Estimated by a model fitted to DFT

At the ML-estimated r²SCAN+rVV10 level, orthorhombic Ni2Si(001) grown on hexagonal VB2(10-12) shows a work of separation W_sep of 4.41 J/m^2.